Estimates from a network trained on simulations (not simulated directly):

ML-HSE06 predicts that the (101) surface plane of Rb4AlAgS6 (rubidium aluminum silver sulfide) in P-1, #2 (from the bulk band edges) has an ionization energy of 4.4 eV.

ML-r2SCAN+rVV10 with HSE06 band edges gives a Na(110)/Y2O3(110) stack a ΦBn of 1.4 eV.

ML-HSE06 predicts that the (011) surface of BaCa2EuF8 in P21/c (from the bulk band edges) has an ionization energy of 3.8 eV.

ML-r²SCAN predicts that Sc3CoC4 on Ga2AsP(001) has an interfacial energy per unit area (γ_int) of -0.2 J/m^2.

ML-r2SCAN with HSE06 band edges gives the point defect V_F in CaSrF4 (calcium strontium fluoride) in I41/a, #88 (optimal growth conditions for forming the defect) (remark: further charges may be stable) a defect formation energy with EF halfway between the VBM and CBM of -2.0 eV.

ML-r²SCAN gives MoRuZn in I4mm a bare plasma frequency ωpl of 4.3 eV.

ML-r2SCAN+rVV10 predicts that the CdS(10-10) (P63mc)/MgCl2(0001) (P-3m1) interface (remark: this method failed a lab check) has a work of separation W_sep of 0.2 J/m^2.

ML-r2SCAN+rVV10 gives RbLaNb2O7 (rubidium lanthanum niobium oxide) in Imma, #74 an E_form of -3.1 eV atom⁻¹.

ML-PBEsol gives intermetallic YFe4Al8 in I4/mmm, #139 a resistivity ρ at 300 K of 24 micro-ohm cm.

ML-r2SCAN+rVV10 gives the (121) surface plane of tin(II) monofluorophosphate (SnPO3F) in P21/c, #14 (from the bulk band edges) an ionization energy of 6.8 eV.

ML-r2SCAN+rVV10 with HSE06 band edges predicts that the Bi12SiO20(100) (I23)/Ba3V2O8(0001) (R-3m) heterointerface has a band offset VBM(Bi12SiO20) − VBM(Ba3V2O8) of 0.7 eV.

ML-r²SCAN gives the (131) surface plane of Ti3FeC (titanium iron carbide) in Cmcm, #63 a γ_surf of 2.2 J/m^2.

ML-r2SCAN+U and HSE06 gives Zn2MnSnO6 (zinc manganese tin oxide) in P1, #1 a static relative permittivity of 17.

ML-r²SCAN predicts that the neutral point defect V_O in Ac2MoO6 (actinium molybdenum oxide) in Pmn21, #31 (O-rich) has an energy of formation of 4.4 eV.

an ML model of a dielectric-dependent hybrid with spin–orbit coupling gives the interface of β-AlGaO3 with β-Al0.25In0.25Ga1.5O3 on β-Ga2O3(001) (remark: this method failed a lab check) a band offset CBM(β-Al0.25In0.25Ga1.5O3) − CBM(β-AlGaO3) of -0.9 eV.

ML-r2SCAN+rVV10 predicts that the YAlO3(100) (Pnma)/PdSe2(001) (Pbca) interface (remark: this method failed a lab check) has a work of separation W_sep of 0.5 J/m^2.